Values estimated by a neural network for real and hypothetical materials (not first-principles results).

Bi3Te (P-3m1), (20-21) facet
functional: ML-r2SCAN
WF: 4.15 eV

Y3Zn electrode on ZrO2
functional: ML-r2SCAN
remark: a learned potential made the glass; this method failed a lab check
EWF: 3.59 eV